Estimated by a model fitted to DFT

surrogate r²SCAN+rVV10 run on cubic copper(I) bromide (110) covered by monoclinic gallium(III) selenide (010) finished: W_sep = 0.79 J m⁻²
surrogate r²SCAN+rVV10 run on cubic germanium telluride (100) covered by tetragonal TaMoN(001) (remark: this method failed a lab check: work of separation) finished: W_sep = 1.55 J m⁻²
surrogate r²SCAN+rVV10 run on rhombohedral Sr3P2O8(01-12) covered by cubic TmAu(100) (remark: this method failed a lab check: work of separation) finished: W_sep = 1.2 J m⁻²
surrogate r²SCAN+rVV10 run on orthorhombic BaCu2S2(101) covered by indium monoselenide (0001) [P-6m2] finished: W_sep = 0.39 J m⁻²
surrogate r²SCAN+rVV10 run on rhombohedral KLaTe2(01-12) covered by hexagonal manganese bismuth (10-10) (remark: this method failed a lab check: work of separation) finished: W_sep = 0.5 J m⁻²
surrogate r²SCAN+rVV10 run on I4/mmm Bi2O2Te(101) on Fm-3m NaF(100) finished: W_sep = 0.31 J m⁻²
surrogate r²SCAN+rVV10 run on cubic germanium(100) covered by orthorhombic Cs2Se3(010) finished: W_sep = 0.71 J m⁻²
surrogate r²SCAN+rVV10 run on cubic copper(110) covered by orthorhombic Pd2B(110) finished: W_sep = 3.16 J m⁻²